Crystal; Functional; Shortest distance across the interface [Å]
ilmenite-type CaSnO3(0001)/Sr2Si(100); ML-r²SCAN+rVV10; 2.4
Fm-3m MgSe(100) on Pna21 ZnGeN2(010); ML-r²SCAN+rVV10; 2.0